Surrogate-model predictions

{"formula": "W2B (101) [I4/mcm] on top of Ag (111) [Fm-3m]", "xc": "ML-r2SCAN+rVV10", "work of separation W_sep [J/m²]": 2.78}
{"formula": "P4/mmm FePt(001) on I4/mcm W5Si3(100)", "xc": "ML-r2SCAN+rVV10", "work of separation W_sep [J/m²]": 3.81}
{"formula": "R-3 CaPdF6(01-12) on Pnnm OsP2(001)", "xc": "ML-r2SCAN+rVV10", "work of separation W_sep [J/m²]": 3.01}
{"formula": "Ta2C (10-10) [P-3m1] on top of GaSb (100) [F-43m]", "xc": "ML-r2SCAN+rVV10", "remark": "this method failed a lab check: work of separation", "work of separation W_sep [J/m²]": 3.37}